Task: estimate the ML-r²SCAN+rVV10 result for Sc(0001) on MoB2(10−14) (rhombohedral MoB2 structure) (remark: this method failed a lab check).
Answer: work of separation (WoS) 4.36 J m⁻²

Task: estimate the ML-r²SCAN+rVV10 result for TiN(001) on Al-ended LiAlO2(101) (γ-LiAlO2 structure) (remark: this method failed a lab check).
Answer: work of separation (WoS) 1.81 J m⁻²

Task: estimate the ML-r²SCAN+rVV10 result for Pd(001)/aluminium diboride-type MgB₂(101̄1) (remark: this method failed a lab check).
Answer: work of separation (WoS) 4.00 J m⁻²

Task: estimate the ML-r²SCAN+rVV10 result for Mo(110)/SiC(110) (zinc blende type) (remark: this method failed a lab check).
Answer: work of separation (WoS) 4.13 J m⁻²

Task: estimate the ML-r²SCAN+rVV10 result for Pt(001)/N-ended TaN(0001) (tungsten carbide type) (remark: this method failed a lab check).
Answer: work of separation (WoS) 3.11 J m⁻²

Q: What does ML-r²SCAN+rVV10 give for AgMg(110)/Ga₂O₃(010) (β-gallia type) (remark: this method failed a lab check)?
A: The work of separation (WoS) is 2.05 J m⁻².

Task: estimate the ML-r²SCAN+rVV10 result for Be(0001) on BaO(001) (rock salt structure) (remark: this method failed a lab check).
Answer: work of separation (WoS) 0.84 J m⁻²

Q: What does ML-r²SCAN+rVV10 give for Pt(001)/rhombohedral perovskite-type LaAlO₃(112̄0) (remark: this method failed a lab check)?
A: The work of separation (WoS) is 1.51 J m⁻².

Task: estimate the ML-r²SCAN+rVV10 result for Au(111)/aluminium diboride-type ScB₂(101̄1) (remark: this method failed a lab check).
Answer: work of separation (WoS) 2.79 J m⁻²

Q: What does ML-r²SCAN+rVV10 give for Au(001) on Ti-ended Ti2AlN(0001) (211 MAX structure) (remark: this method failed a lab check)?
A: The work of separation (WoS) is 4.58 J m⁻².

Task: estimate the ML-r²SCAN+rVV10 result for K(110) on ZrO2-ended BaZrO3(001) (cubic perovskite structure) (remark: this method failed a lab check).
Answer: work of separation (WoS) 0.61 J m⁻²

Q: What does ML-r²SCAN+rVV10 give for Cu(111)/scheelite-type SrMoO₄(001) (remark: this method failed a lab check)?
A: The work of separation (WoS) is 0.60 J m⁻².